Rough figures, taken from calculations and perturbed at random.

Q: What is the approximate HSE binding energy E_b for neutral defects (positive means attraction) for the Sc_{Mg}–Hᵢ center in MgO? A: about 2.93 eV.
Estimated binding energy E_b for neutral defects (positive means attraction) for the Ca_{Al}–Y_{Al} center in AlN (approximate HSE): about 0.37 eV.
For the CBO (AgGaS₂ − KHoS₂) of AgGaS₂ (110)/KHoS₂ (101̄1) (remark: 4f levels left out), approximate r2SCAN+rVV10 with HSE06 band edges yields 0.2 eV.
For monolayer PtSe2 on Re(0001), the energy per unit area to separate the interface into unrelaxed slabs at the approximate r2SCAN+rVV10 level of theory is about 1.3 J/m^2.
